* GeSi2As3 (space group C2/m), Se at the As position: ML-r2SCAN+rVV10 with HSE06 band edges (remark: further charges may be stable) transition level above valence band (+1/0) 1.15 eV
* InAs/Ga0.3125In0.6875As, (001) orientation, at the in-plane lattice constant of In0.75Al0.25As: ML-HSE06 with spin–orbit coupling (remark: this method failed a lab check) hole barrier from the first layer into the second 0.05 eV
* K4Be3O5 (space group C2/c), at 300 K: ML-r2SCAN meta-GGA isotopically pure lattice thermal conductivity 1.45 W/(m K)
* Co8H (space group P-3m1): ML-r2SCAN meta-GGA estimated band gap 0.00 eV
* amorphous Si24Se76: ML-r2SCAN+D3 (remark: a learned potential made the glass) formation energy -0.27 eV/atom
* Sm2O2(HfN2) (space group P-3m1), migration of the O vacancy, ion charge: -2, path: the easiest: ML-r2SCAN on a learned potential's paths migration barrier 1.09 eV
* Nb2Al3Fe12Si11(0001) surface (space group R-3m): ML-r2SCAN meta-GGA surface energy 2.12 J/m2
* Mg2NH (space group I4_1/amd): ML-r2SCAN meta-GGA mean electron effective mass 0.39 m_e
* amorphous Ge31Sb10S59: ML-r2SCAN meta-GGA (remark: a learned potential made the glass) static dielectric constant 12.3
* Mg3CdSb4 (space group P2_1): ML-r2SCAN and r2SCAN+rVV10 static dielectric constant 18.0
* Sr3Al2Zn2CoRh(110) surface (space group Cm): ML-r2SCAN meta-GGA surface energy 0.72 J/m2
* LiVOsSi (space group F-43m), missing Os atom, Δμ at the growth limit of lowest defect ΔHf: ML-r2SCAN with HSE06 band edges (remark: further charges may be stable) formation energy with Fermi level in mid gap 1.83 eV
* Si5Ge(151) surface (space group Cmmm): ML-DFT (PBEsol) surface energy 1.40 J/m2
* SiS2 (space group Fdd2), S vacancy: ML-r2SCAN+rVV10 with HSE06 band edges (remark: further charges may be stable) transition level above valence band (0/-1) 3.41 eV
* BeCrWO4 (space group I2_12_12_1): ML-r2SCAN+U estimated band gap 2.05 eV
* Cu4MnO5(31-2) surface (space group C2/m), from the bulk band edges: ML-r2SCAN+U ionization energy 5.08 eV
* RbHf2N3(001) surface (space group Cmcm): ML-r2SCAN meta-GGA surface energy 1.05 J/m2
* MgZnTe2(103) surface (space group I-42d): ML-r2SCAN meta-GGA surface energy 0.44 J/m2
* Mg4Se3S (space group Pmn2_1), As at the S position: ML-r2SCAN+rVV10 with HSE06 band edges (remark: further charges may be stable) transition level above valence band (0/-1) 1.74 eV
* P63/mmc Ti2GaC(0001) on P-1 Te3SeO8(001): ML-r2SCAN+rVV10 with HSE06 band edges (remark: this method failed a lab check) electron barrier 1.74 eV
* PrMg4In14PdPb (space group P6_3/mmc): ML-r2SCAN meta-GGA plasma frequency 4.54 eV
* TiW(100) [Fd-3m] [bcc (100)] deposited on AlN(11-20) [P6_3mc], coincidence cell 4: ML-r2SCAN+rVV10 with HSE06 band edges (remark: this method failed a lab check) electron barrier 2.45 eV
* ScPt(111) [Pm-3m] deposited on Rb2Te(111) [Fm-3m]: ML-r2SCAN+rVV10 with HSE06 band edges (remark: this method failed a lab check) electron barrier 0.26 eV
* Rh3S8 (space group Imm2): ML-r2SCAN meta-GGA shear modulus 61 GPa
* ThFe3C(111) surface (space group Pm-3m): ML-r2SCAN+rVV10 surface energy 2.00 J/m2
* Zn2W3O8 (space group R3m), N at the O position: ML-HSE06 hybrid DFT (remark: further charges may be stable) transition level above valence band (0/-1) 0.79 eV
* Ca4MgZnSb4 (space group P2221): ML-G0W0 with spin-orbit coupling estimated band gap 1.06 eV
* Ti2N/AlGaAs2(110) interface: ML-r2SCAN meta-GGA interface energy 1.13 J/m²
* CsCu2IF2 (space group Cm): ML-r2SCAN and r2SCAN+rVV10 static dielectric constant 6.8
* FeYO3(100) surface (space group C2/m): ML-r2SCAN meta-GGA ionization energy 5.26 eV
* bismuthyl nitrate (space group Cmme): ML-r2SCAN+U bulk modulus 52 GPa
* Cs2TeOF4 (space group Cmcm): ML-r2SCAN meta-GGA (remark: without LO-TO splitting) highest zone-center phonon frequency 815 cm-1